Rough figures, taken from calculations and perturbed at random.

The conduction band offset Ec(CdBr₂) − Ec(PtSe₂) for 1L-CdBr₂/1L-PtSe₂, according to approximate r2SCAN+rVV10 with HSE06 band edges, is 0.68 eV.
Within approximate r2SCAN meta-GGA, the (2+/+) charge transition level above the VBM for gallium-site carbon next to gallium-site lithium in gallium nitride (remark: the host may rearrange around C_Ga–Li_Ga(+2)) comes to about -0.4 eV.
Within approximate HSE06 hybrid DFT, the Eb (energy released on pairing) for neutral defects for B on C's site next to P on C's site in C (Fd-3m) comes to about 5.70 eV.
Modelling tungsten-site molybdenum next to a vacant tungsten site in 2H-tungsten diselenide (P6₃/mmc, #194) with approximate HSE06 hybrid DFT, one finds that the (−/2−) charge transition level below the CBM is about 0.46 eV.
If approximate HSE06 hybrid DFT is used for O as an interstitial at the interface of Ge on Si(111) (1.95×10¹⁴ per cm²), the resulting interface segregation energy E_seg with respect to bulk Ge is -1.34 eV.
For H_i at the Al₀.₂₅Ga₀.₇₅As/GaAs(001) heterointerface (impurity sheet density 1.56×10¹⁴ cm⁻²), the ΔE for solute transfer (bulk GaAs → bulk Al₀.₂₅Ga₀.₇₅As) expected from approximate r2SCAN meta-GGA is 0.0 eV.
For diffusion of the Ru_Nb-Va_Nb complex in niobium, we find the approximate r2SCAN meta-GGA solute-vacancy binding energy (positive = attractive) to be 0.24 eV.
The metastable (2+/+) charge transition level below the CBM for a vacant oxygen site next to a vacant oxygen site in α-quartz germanium dioxide (P3₁21, #152) (remark: v_O–v_O(+2) may not be converged), according to approximate HSE06 hybrid DFT, is about 2.1 eV.
The short answer is that the approximate HSE06+SOC segregation energy E_seg from the bulk for sample 2 of the contact of amorphous Mo₀.₃₃Si₀.₆₇ on silicon with Si replaced by Sb at plane 3, site 1 (4 Si neighbours) is -0.75 eV.
Approximate HSE06 hybrid DFT | hydrogen in an interstitial position next to hydrogen in an interstitial position in HZO (Pc, #7, ordered arrangement of the alloy atoms) | metastable (−/2−) charge transition level below the CBM | 3.08 eV
The approximate r2SCAN+rVV10 with HSE06 band edges valence band offset Ev(Cu₂CdGeS₄) − Ev(Bi₂Te₂Se) for a Pmn2₁ Cu₂CdGeS₄(010)/R-3m Bi₂Te₂Se(0001) heterostructure is about -0.6 eV.
System: H_i at the In₀.₅Ga₀.₅As/InP(001) heterointerface (impurity sheet density 1.43×10¹⁴ cm⁻²); functional: approximate HSE06 hybrid DFT; ΔE for solute transfer (bulk InP → bulk In₀.₅Ga₀.₅As): about -0.08 eV.
Result for Sn solute in Ag at 500 K, approximate r2SCAN meta-GGA level, ΔE_seg (deepest site): -0.4 eV.
For the Si₀.₇₅Ge₀.₂₅/Si(110) heterojunction with In on an interfacial Ge or Si site (impurity sheet density 1.19×10¹⁴ cm⁻²) (remark: the alloy is an ordered stand-in), the approximate HSE06 hybrid DFT interface segregation energy E_seg with respect to bulk Si is about -0.15 eV.
We report the approximate HSE06 hybrid DFT metastable (−/2−) charge transition level above the VBM for silicon-site boron next to hydrogen in an interstitial position in sinoite (disilicon dinitride oxide) (remark: B_Si–H_i(-2) is lower with its parts further apart) as 3.41 eV.
Note on diffusion of the Ag_Mo-Va_Mo complex in molybdenum: activation energy for diffusion (Ea) with approximate r2SCAN meta-GGA is about 4.19 eV.
Approximate r2SCAN+rVV10 with HSE06 band edges puts the conduction band offset Ec(CdBr₂) − Ec(HfS₂) for 1L-CdBr₂/1L-HfS₂ at about 1.75 eV.
